| compound | symmetry | functional | maximum piezoelectric coupling k² for the thickness mode [%] |
|---|---|---|---|
| BaGa2Se4 | Cc | ML-r²SCAN+rVV10 and r²SCAN | 3.02 |
| Ge1 Sr1 Te2 | Pmc21, No. 26 | ML-r²SCAN+rVV10 and r²SCAN | 2.18 |
| Mg3 N4 W1 | Pmn21, No. 31 | ML-r2SCAN meta-GGA | 11.01 |
| Bi1 Cu2 Ga1 O7 Sr2 | Ima2, No. 46 | ML-r²SCAN and HSE06 | 1.14 |
| Na1 Ni1 O6 Sc1 W1 | P21, No. 4 | ML-r²SCAN+U and HSE06 | 2.14 |
| As3 Au1 O9 | Cc, No. 9 | ML-r²SCAN and HSE06 | 0.95 |
| Ca2 Co3 S8 | P63, No. 173 | ML-r²SCAN+U and HSE06 | 0.53 |
| As2 K1 O6 Sb1 | Cc, No. 9 | ML-r2SCAN meta-GGA | 11.97 |
| Sc4MgOS6 | P63mc | ML-r²SCAN and HSE06 | 0.58 |
| Cd1 Fe1 O2 | P-421m, No. 113 | ML-r²SCAN+U and HSE06 | 4.04 |
| As3 Be1 H4 P1 S6 | R3, No. 146 | ML-r²SCAN and PBEsol+U | 2.68 |
| CdBeTe2 | I-42d | ML-r2SCAN meta-GGA | 0.02 |
| B1 K1 O8 P2 Pb1 | Cc, No. 9 | ML-r²SCAN and HSE06 | 4.42 |
| Mg2 Mn1 S3 | Fdd2, No. 43 | ML-r2SCAN meta-GGA | 1.46 |
| Al4 Ba1 F16 Sr1 | Pca21, No. 29 | ML-r2SCAN meta-GGA | 1.40 |
| Al6 Ba1 Ga2 Se16 Sr3 | P21, No. 4 | ML-r²SCAN+rVV10 and r²SCAN | 1.38 |
| RhSI | P3m1 | ML-r²SCAN+rVV10 and r²SCAN | 1.00 |
| Se3 Te3 Y4 | R3m, No. 160 | ML-r²SCAN+rVV10 and r²SCAN | 0.58 |
| As1 Ca2 Mg1 P1 | Cmc21, No. 36 | ML-r²SCAN+rVV10 and r²SCAN | 1.34 |
| Ba2 Cl2 Te2 Zn1 | P-4m2, No. 115 | ML-r²SCAN+rVV10 and r²SCAN | 0.06 |
| Be1 Ge2 N4 Zn1 | I-4, No. 82 | ML-r2SCAN meta-GGA | 0.17 |
| Cd1 S2 Zn1 | Pna21, No. 33 | ML-r2SCAN meta-GGA | 1.42 |
| As2 Bi1 Gd1 O8 | I-4m2, No. 119 | ML-r2SCAN meta-GGA | 0.76 |
| Ga2 Mg1 Te4 | I-4, No. 82 | ML-r²SCAN+rVV10 and r²SCAN | 0.18 |
| O5 S2 Y2 | Ima2, No. 46 | ML-r²SCAN+U and HSE06 | 1.00 |
| Na2 O6 Sb1 Ta1 | R3, No. 146 | ML-r2SCAN meta-GGA | 3.10 |
| Au1 Se3 Si1 Sn2 Zn1 | Fmm2, No. 42 | ML-r2SCAN meta-GGA | 1.74 |
| B3 Ca4 O10 Y1 | P1, No. 1 | ML-r²SCAN and HSE06 | 4.20 |
| Hf3 O16 Si4 Zr1 | P-4m2, No. 115 | ML-r²SCAN and HSE06 | 0.02 |
| As1 O5 V1 | Cc, No. 9 | ML-r2SCAN meta-GGA | 17.31 |
| Ca2ZnTe2F2 | P21 | ML-r²SCAN+rVV10 and r²SCAN | 0.58 |
| Cu1 F6 Zn2 | R3, No. 146 | ML-r²SCAN+U and HSE06 | 1.05 |